Estimated by a model fitted to DFT

With estimated r2SCAN+rVV10, we obtain for ε-GaSe(0001) on a Rb₂TeCl₆(111) substrate a work of separation of 0.23 J/m².

With estimated r2SCAN+rVV10, we obtain for Bi₂O₂Se(101) on a Ca₂PI(0001) substrate a work of separation of 0.2 J/m².

Calculations on IrAs₃(100) on a SnF₃(100) substrate with estimated r2SCAN+rVV10 yield a work of separation of 0.4 J/m².

With estimated r2SCAN+rVV10, we obtain for Pm-3m YAg(100) on P63/mmc PtSb(10-10) a work of separation of 2.98 J/m².

Calculations on Fm-3m SrS(100) on P42/mnm MnO2(110) with estimated r2SCAN+rVV10 yield a work of separation of 0.94 J/m².

With estimated r2SCAN+rVV10, we obtain for P63/mmc Ti2GaN(0001) on R-3m Sr3P2O8(0001) (remark: this method failed a lab check: work of separation) a work of separation of 0.46 J/m².

Calculations on BaSe(100) on a ZnO(0001)A substrate with estimated r2SCAN+rVV10 yield a work of separation of 0.98 J/m².

Calculations on Li(110) on an YTaO₄(111̄) substrate with estimated r2SCAN+rVV10 (remark: this method failed a lab check: work of separation) yield a work of separation of 1.2 J/m².

Calculations on CuGaS₂(101) on a TlBr(110) substrate with estimated r2SCAN+rVV10 yield a work of separation of 0.52 J/m².

Calculations on monoclinic MoO₂(101̄) on a GaPO₄(101̄0) substrate with estimated r2SCAN+rVV10 (remark: this method failed a lab check: work of separation) yield a work of separation of 1.15 J/m².

Calculations on PrHg(100) on a CoSi₂(111) substrate with estimated r2SCAN+rVV10 yield a work of separation of 3.21 J/m².

With estimated r2SCAN+rVV10, we obtain for CuBSe₂(103) on a Sr₃P₂O₈(0001) substrate a work of separation of 0.56 J/m².

Calculations on tetragonal YSi₂(001) on a TaC(100) substrate with estimated r2SCAN+rVV10 yield a work of separation of 1.46 J/m².

Calculations on YH₂(111) on a hexagonal CdSe(101̄0) substrate with estimated r2SCAN+rVV10 (remark: this method failed a lab check: work of separation) yield a work of separation of 0.94 J/m².

Calculations on Na(110) on a Pr₂O₂Te(103) substrate with estimated r2SCAN+rVV10 (remark: this method failed a lab check: work of separation) yield a work of separation of 0.59 J/m².

Calculations on CuAlSe₂(110) on a ZrOS(110) substrate with estimated r2SCAN+rVV10 yield a work of separation of 1.26 J/m².

With estimated r2SCAN+rVV10, we obtain for I4/mmm In(101) on R-3m Ba3As2O8(0001) (remark: this method failed a lab check: work of separation) a work of separation of 0.37 J/m².

With estimated r2SCAN+rVV10, we obtain for Pm-3m HfIr3(111) on Fm-3m CoSi2(110) a work of separation of 4.67 J/m².

With estimated r2SCAN+rVV10, we obtain for C2/m MgV2O6(001) on Fm-3m CeO2(111) a work of separation of 0.72 J/m².

Calculations on TiIr₃(100) on a BaTe(100) substrate with estimated r2SCAN+rVV10 (remark: this method failed a lab check: work of separation) yield a work of separation of 1.74 J/m².

Calculations on Au(111) on a SiO₂(001) [I4̄2d] substrate with estimated r2SCAN+rVV10 (remark: this method failed a lab check: work of separation) yield a work of separation of 0.97 J/m².

Calculations on Fm-3m CaTe(100) on C2/m Ca3V2O8(100) with estimated r2SCAN+rVV10 yield a work of separation of 0.57 J/m².

Calculations on I4/mmm MoSi2(101) on P63/mmc InGaO3(10-10) with estimated r2SCAN+rVV10 (remark: this method failed a lab check: work of separation) yield a work of separation of 1.6 J/m².

With estimated r2SCAN+rVV10, we obtain for CaB₂O₄(001) on a Rb₂SnCl₆(110) substrate a work of separation of 0.24 J/m².